ML-r2SCAN gives tetragonal Na$_{4}$NpO$_{5}$ (I4, tetragonal) a predicted band gap of 2.03 eV.
ML-r2SCAN gives triclinic Bi$_{3}$HgNb$_{5}$O$_{24}$Ra$_{6}$ (P1, triclinic) (temp. 300 K) an isotopically pure lattice thermal conductivity of 1.05 W/(m K).
ML-r2SCAN+rVV10 predicts that melt-quenched amorphous Bi$_{0.73}$Ba$_{0.27}$O$_{1.36}$ (remark: a learned potential made the glass) has a formation energy of -1.67 eV/atom.
ML-r2SCAN gives monoclinic GeH$_{4}$N$_{2}$O$_{2}$Rb$_{2}$ (P2$_{1}$/c, monoclinic) (remark: without LO-TO splitting) a highest zone-center phonon of 3498 cm-1.
ML-r2SCAN+rVV10 with HSE06 band edges gives cubic ZnTe(110) on a cubic ScN(100) substrate a valence offset (film less substrate) of 0.05 eV.
ML-HSE06 predicts that a (11-20)-oriented surface of hexagonal GaP (P6$_{3}$mc, hexagonal) (from the bulk band edges) has an ionization potential of 5.59 eV.
ML-r2SCAN with HSE06 band edges predicts that ScPd on BeTe(110) (remark: this method failed a lab check) has an electron barrier of 1.43 eV.
ML-r2SCAN predicts that rhombohedral AlMgO$_{6}$ScTi (R3, rhombohedral) (temp. 300 K) has an isotopically pure lattice thermal conductivity of 10.3 W/(m K).
ML-r2SCAN gives trigonal CuPd$_{2}$RhSn$_{8}$ (P-3m1, trigonal) a formation energy of -0.22 eV/atom.
ML-r2SCAN with HSE06's shift gives melt-quenched amorphous Se$_{0.43}$Sb$_{0.35}$As$_{0.13}$Mg$_{0.09}$ (remark: a learned potential made the glass; this method failed a lab check) a predicted Tauc gap of 1.04 eV.
ML-HSE06 with spin–orbit coupling predicts that Ge/AlAs$_{0.625}$P$_{0.375}$, pseudomorphic on InP(110) (remark: this method failed a lab check) has a hole barrier from the first layer into the second of 1.20 eV.
ML-r2SCAN+rVV10 gives the tetragonal Ti$_{2}$N(110)/orthorhombic Sb$_{2}$Se$_{3}$(100) interface (remark: this method failed a lab check) a work of separation of 3.51 J/m².
ML-r2SCAN+rVV10 predicts that monolayer WSe2 on Fe(100) has a unrelaxed work of separation of 0.95 J/m².
ML-r2SCAN+rVV10 with HSE06 band edges gives Pt(111) on Li2O(111) (antifluorite structure) an electron barrier of 5.45 eV.
ML-r2SCAN predicts that largely disordered La$_{3}$Ru deposited on a-Al$_{2}$O$_{3}$ (remark: a learned potential made the glass) has a unrelaxed work of separation of 3.56 J/m².
ML-HSE06 gives monoclinic ErK$_{4}$S$_{8}$Sm$_{3}$ (P2$_{1}$, monoclinic) an electronic permittivity of 4.47.
ML-r2SCAN+rVV10 predicts that orthorhombic AsCaMgSbSr (Cmc2$_{1}$, orthorhombic) has a hole mass of 0.51 m_e.
ML-r2SCAN predicts that largely disordered Zr$_{3}$Rh deposited on a-HfO$_{2}$, with 2 O/nm² at the interface (remark: a learned potential made the glass) has a unrelaxed work of separation of 3.92 J/m².
an ML model of a dielectric-dependent hybrid with spin–orbit coupling predicts that β-Ga$_{2}$O$_{3}$/β-Al$_{0.5}$In$_{0.5}$GaO$_{3}$, pseudomorphic on β-Al$_{0.5}$Ga$_{1.5}$O$_{3}$(−201) (remark: this method failed a lab check) has an electron barrier from the first layer into the second of 0.04 eV.
ML-r2SCAN+rVV10 with HSE06 band edges gives monolayer SnSe in contact with Sn(100) (remark: this method failed a lab check) an electron barrier of 0.72 eV.
ML-r2SCAN+rVV10 with HSE06 band edges gives cubic LaP(100) on a tetragonal Ba$_{2}$ZrS$_{4}$(001) substrate a valence offset (film less substrate) of 1.43 eV.
ML-r2SCAN+rVV10 gives the (100) surface of ZnBe2O3 (Imm2) an ionization potential of 6.62 eV.
ML-r2SCAN gives Y2CaGeO6 (R3) a bulk modulus of 145 GPa.
ML-r2SCAN on a learned potential's paths predicts that vacancy-mediated platinum self-diffusion in monoclinic NiPt$_{3}$W$_{2}$ (Cm, monoclinic) (path: the easiest) has a migration barrier of 1.76 eV.